Crystal, Symmetry, System, Theory, Remark, Ionization energy [eV]
monoclinic NaAg3Ge2O6(0 0 1) surface, P2_1, -, ML-r2SCAN meta-GGA, -, 5.41
hexagonal Na2O2(10-10) surface, P6_3/mmc, -, ML-r2SCAN meta-GGA, -, 2.48
rhombohedral CaY2SnO6(11-20) surface, R-3, -, ML-r2SCAN meta-GGA, -, 5.98
tetragonal Cu3Ag3H2I8(1 0 3) surface, I-42d, -, ML-r2SCAN+rVV10, -, 5.47
orthorhombic HgNb2O6(0 0 1) surface, Pbca, -, ML-r2SCAN+rVV10, -, 7.67
tetragonal RbBaSrH3S(0 0 1) surface, P4/nmm, -, ML-r2SCAN meta-GGA, -, 3.75
K2CaSnO4, P2/m, (111) surface, ML-r2SCAN+rVV10, -, 4.11
orthorhombic Ho7Al8GaO24(1 0 0) surface, C222, -, ML-r2SCAN+U, 4f levels left out, 6.16